Approximate values from a learned model (not simulated directly).

tetragonal Mg3BN3 (No. 123); ML-DFT (r2SCAN); mean linear thermal expansion at 300 K: 11.5 ppm/K
cubic La2Y2Al11Rh11 (No. 217); ML-DFT (r2SCAN); shear modulus: 61 GPa
HfC contact to AlGaN2(0001); ML-r²SCAN with HSE06 band edges (remark: this method failed a lab check); electron barrier: 2.05 eV
glassy ZnO–SiO2–WO3 (65 mol% ZnO, 19 mol% SiO2, 16 mol% WO3); ML-DFT (r2SCAN) (remark: a learned potential made the glass); static dielectric constant: 10.8
YAg5Te4 (Immm); ML-DFT (r2SCAN); formation energy: -0.45 eV/atom
tetragonal AgInS2(110)/monoclinic Zn2V2O7(110) heterojunction; ML-r²SCAN+rVV10 with HSE06 band edges; valence offset (film less substrate): 2.10 eV
monoclinic Al4As2Se3 (No. 7); ML-r²SCAN+rVV10; formation energy: -0.80 eV/atom
Sr3Zr2O7 (Cmc21), neutral O vacancy, O-rich; ML-DFT (r2SCAN); formation energy: 6.72 eV